A fitted model's guesses for possibly hypothetical materials.

Formula	Symmetry	Method	Remark	Result
orthorhombic SmFe2Al10	Cmcm	ML-r2SCAN meta-GGA	4f moments left out	normalized volume derivative of the magnetic moment, (V/M)(dM/dV) 6.88
triclinic C14H10O10	P-1	ML-r²SCAN+rVV10	-	valence-band separation Ev1 − Ev2 0.358 eV
rhombohedral TlSbS2 (thallium antimony sulfide)	R-3	ML-r²SCAN+SOC	-	VB spin splitting 0.00 meV
amorphous zinc germanium indium gallium oxide (Ge/(Zn+Ge+In+Ga) = 0.18, In/(Zn+Ge+In+Ga) = 0.17, Ga/(Zn+Ge+In+Ga) = 0.12)	-	ML-r²SCAN+rVV10	a learned potential made the glass	mean coordination of the cations 4.54
Y7TiNb9V7Ga	P63/mmc	ML-r2SCAN meta-GGA	-	interband ε2 at 1 eV 49.4
orthorhombic LaTiV13N5	Pnma	ML-r2SCAN meta-GGA	-	R(650 nm) 57.1 %
orthorhombic ZnCo4As4P8	Amm2	ML-r2SCAN meta-GGA	-	interband ε2 at 2 eV 14.7
tetragonal Nb2VZnN	P4/mmm	ML-r2SCAN meta-GGA	-	g(EF) 0.424 per eV per atom